Machine-learning estimates, not calculations

compound, theory, work of separation [J/m²]
cubic LuS(100)/C15 HfMo₂(111), ML-estimated r²SCAN+rVV10, 2.6
hexagonal Pt₂B(101̄0)/antiperovskite Ti₃AlN(111), ML-estimated r²SCAN+rVV10, 4.9